Estimates for ideal, clean interfaces

Within ML-r2SCAN+rVV10, Fm-3m Rh (111)/Amm2 KNbO3 (100) (remark: this method failed a lab check: work of separation) is found to have a separation work of 0.52 J/m^2.